Every entry in this file is a machine-learned estimate of what the listed functional would return, not a calculated or measured result. Some random noise has been added.

With exchange and correlation described by estimated r2SCAN, the work of adhesion (energy per area to part the interface into relaxed surfaces, leaving the impurity where the energy is lower) for Sr(111) on W2B(101) (CuAl2 structure) with O at a coverage of 1.12 ML trapped beneath the film (remark: not checked against measurements) is 1.2 J/m².
Estimated r2SCAN+rVV10 predicts the separation energy per unit area (after relaxation, impurity kept on the side that minimizes the energy) for the Rh(001)/fluorite-type ThO2(111) stack with 12.9 atoms of F per square nanometre between the layers (remark: this method failed a lab check: a work of adhesion's change between two substrates) to be about 1.68 J/m2.
At the estimated r2SCAN+rVV10 level, the separation energy per unit area (after relaxation, impurity kept on the side that minimizes the energy) for Ag(111) deposited over F at a coverage of 0.50 ML on rutile-type GeO2(101) (remark: this method failed a lab check: a work of adhesion's change between two substrates) is 1.90 J/m2.
For Co(0001) on B-type pentoxide-type Ta2O5(100) with H at a dose of 1.2e15 cm^-2 trapped beneath the film (remark: this method failed a lab check: a work of adhesion's change between two substrates), the work of separation (relaxed separated slabs minus the joined interface, per unit area, with the impurity on its preferred side) expected from estimated r2SCAN+rVV10 is 0.3 J/m2.
We report the estimated r2SCAN+rVV10 work of separation (relaxed separated slabs minus the joined interface, per unit area, with the impurity on its preferred side) for the TiN(001)/Zr-ended ZrB2(0001) (aluminium diboride structure) interface after the addition of 6.7e14 Ti atoms per square centimetre (remark: this method has passed no lab check, and failed one on pairs that react) as about 2.91 J/m².
When lithium niobate-type LiNbO3(11-20) covered first with a sheet density of 1.1e15 C atoms per cm² and then with Sn(100) (remark: this method failed a lab check: a work of adhesion's change between two substrates) is treated with estimated r2SCAN+rVV10, the work of separation (relaxed separated slabs minus the joined interface, per unit area, with the impurity on its preferred side) is 0.69 J/m².
When the Ag(111)/HfO2(001) (baddeleyite structure) junction incorporating 6.3 atoms of Al per square nanometre (remark: not checked against measurements) is treated with estimated r2SCAN, the interfacial work of separation (both surfaces relaxed, impurity retained by the one that binds it more strongly) is about 1.1 J/m2.
